Machine-learning estimates for possibly hypothetical materials (not simulated directly)

Task: estimate the ML-r2SCAN result for the crystalline Sc₃Re/a-Al₂O₃ interface (remark: a learned potential made the glass; this method failed a lab check).
Answer: metal gate effective work function 3.36 eV